U2Ge2Hf [P4/mbm, tetragonal] by ML-r2SCAN → maximum plasma energy ħω_p 2.0 eV
amorphous Te42Se36Ge22 by ML-r2SCAN+rVV10 (remark: a learned potential made the glass) → average coordination number 2